Source of all values: a machine-learned model estimating the named method's output, not calculations or measurements. Some random noise has been added.

Within ML-HSE06, the neutral-state binding energy for the Ag interstitial directly beside Cr substituting for Si in α-quartz SiO2 comes to about 5.6 eV.
We consider the F-on-O substitution directly beside vanadium at an interstitial site in SiO2, for which the ML-HSE06 binding energy (drop in energy from two distant neutral defects to one neutral pair) is 0.4 eV.
For the first-neighbour pair formed by an interstitial C atom and Sc occupying one Mo site in bulk 2H-MoS2 (remark: all defects neutral), the pairwise binding energy at the ML-HSE06 level of theory is 0.7 eV.
The pair binding energy for the first-neighbour pair formed by one Sb atom in place of a host O atom and Sb on the O sublattice in hexagonal La2O3 (remark: all defects neutral), according to ML-HSE06, is 1.1 eV.
Turning to an interstitial B atom paired with a single Mn interstitial at nearest-neighbour distance in GaSb (F-43m), the ML-HSE06 neutral-pair binding energy amounts to about 2.5 eV.
Question: For substitutional Zn on the Zr site and one Zr atom in an interstitial position side by side in zircon, ZrSiO4 (remark: all defects neutral), what is the defect-pair binding energy in ML-HSE06? Answer: 8.87 eV.
Our ML-HSE06 estimate of the neutral-pair binding energy for the nearest-neighbour pair of the Zn interstitial and one Hf atom in an interstitial position in HfSiO4 is -0.2 eV.
Using ML-HSE06, we find that the neutral-state binding energy for the nearest-neighbour pair of one Al atom in an interstitial position and the Sb-on-O substitution in HfSiO4 is 3.83 eV.
